Properties predicted by machine learning for known or invented materials (not simulated directly).

ML-r2SCAN+rVV10 run on P3H24C21Br8 (Cm) finished: hole mass = 7 m_e
ML-r2SCAN and r2SCAN+rVV10 run on As2Te3 (P-1) finished: electronic permittivity = 13
ML-r2SCAN+rVV10 run on amorphous Hf58Si31Al11 oxide (remark: a learned potential made the glass) finished: Young's modulus = 115 GPa
ML-r2SCAN+U run on DyRhWO6 (C2/m) finished: electronic permittivity = 5.8
an ML model of a dielectric-dependent hybrid+SOC run on β-Al0.75In0.5Ga0.75O3/β-Al0.75Ga1.25O3 on β-Al1.5In0.25Ga0.25O3(001) (remark: this method failed a lab check) finished: electron barrier from the first layer into the second = 0.7 eV
ML-r2SCAN+U run on AgBaF6(11-1) surface (C2/m), from the bulk band edges finished: ionization potential = 8.4 eV
ML-HSE06 on a learned potential's paths run on O3ZnZr (R-3), zinc vacancy hopping, ion charge: 2, path: the easiest finished: migration barrier = 1.0 eV
ML-HSE06+D3 run on ClGdS3Se2W2 (Pm) finished: predicted band gap = 1.6 eV